Surrogate-model predictions

- monoclinic HfO2 in P21/c, P substituting for Hf directly beside Al substituting for Hf: ML-predicted HSE06 (remark: shallow levels aren't counted) transition level above valence band (0/-2) 4.3 eV